Approximate values: calculated results with some random noise added.

If you need the activation energy for diffusion (E_a) for vacancy-mediated niobium diffusion on the cobalt sublattice in Co (P6_3/mmc, hcp), approximate r²SCAN gives 2.35 eV.
Entry for the hydrogen interstitial in sinoite (Si2N2O): approximate r²SCAN metastable (0/+) charge transition level above the VBM = 3.5 eV.
When Ga on Hf's site next to a vacancy of O in HfZrO4 (Pc, an ordered alloy) is treated with approximate PBE0, the (3-/2-) charge transition level above the VBM is about 5.38 eV.
For the niobium–yttrium complex (Nb_Hf–Y_Hf) in m-HfO2, approximate r²SCAN gives the minimum energy found with respect to the nearest pair for charge 0 and defect–defect distance 4.54 Å as about 0.4 eV.
For Pm-3m LaAlO3(110) on P42/mnm MgF2(110), we find the approximate r2SCAN+rVV10 with HSE06 band edges electron barrier from MgF2 into LaAlO3 to be -1.7 eV.
The approximate r2SCAN (VASP, relaxed) functional places the energy of segregation from the bulk for the sulfur impurity occupying germanium site 6 in plane 3, surrounded by 1 Ge and 3 Si, at an amorphous Ti0.50(Si,Ge)0.50 contact on Si0.5Ge0.5 (wide sample 7) at about -1.26 eV.
Going by approximate r2SCAN (Ansatz, on a learned potential's structure, coarse mesh), the mean segregation energy ΔE_seg per point defect for a Σ3(111) grain boundary in Mo with O in hole 1 and S in hole 3 and its roomy atom taken out should be about -2.63 eV.
The approximate PBE0 number for the (+/2+) charge transition level above the VBM of the nitrogen–yttrium complex (N_O–Y_Ge) in alpha-quartz GeO2 (remark: N_O–Y_Ge can rearrange into a lower defect; the host may rearrange around N_O–Y_Ge(+1); the host may rearrange around N_O–Y_Ge(+2)) is about 2.4 eV.
